Surrogate-model predictions

* cubic TlCl(110) with a cubic YbIn(111) overlayer: ML-predicted r²SCAN+rVV10 (remark: this method failed a lab check: work of separation) work of separation per unit area 0.88 J/m²
* Im-3m Ta(100) on Cmcm BaZnOS(010): ML-predicted r²SCAN+rVV10 (remark: this method failed a lab check: work of separation) work of separation per unit area 1.19 J/m²
* orthorhombic RuB₂(001) with a cubic Cu(111) overlayer: ML-predicted r²SCAN+rVV10 work of separation per unit area 3.33 J/m²
* tetragonal SnO₂(110) with a hexagonal Co(0001) overlayer: ML-predicted r²SCAN+rVV10 (remark: this method failed a lab check: work of separation) work of separation per unit area 1.63 J/m²
* P4/nmm ZrSiS(001) on Fm-3m CsH(110): ML-predicted r²SCAN+rVV10 (remark: this method failed a lab check: work of separation) work of separation per unit area 0.32 J/m²
* cubic Pt(111) with a hexagonal Ta₃AlC₂(0001) overlayer: ML-predicted r²SCAN+rVV10 work of separation per unit area 6.1 J/m²
* P42/mnm IrO2(100) on R3c BiFeO3(11-20): ML-predicted r²SCAN+rVV10 (remark: this method failed a lab check: work of separation) work of separation per unit area 3.11 J/m²
* 6H SiC(0001)A with a tetragonal Ti₂N(210) overlayer: ML-predicted r²SCAN+rVV10 (remark: this method failed a lab check: work of separation) work of separation per unit area 4.08 J/m²